- Ag₃Ge (001) surface in Pmmn: ML-RPBE ΔE_ads(HCOO) at the RPBE level -0.49 eV
- L21 Co₂MnAl (100) surface: ML-r2SCAN H adsorption energy (r2SCAN) -0.79 eV